Q: What does ML-hybrid DFT (HSE06) give for rubidium tetrachlorozincate (Rb2ZnCl4) (#160)?
A: The ε∞ is 2.49.

Q: What does ML-hybrid DFT (HSE06) give for HfY3SrN5 (#10)?
A: The ε∞ is 7.49.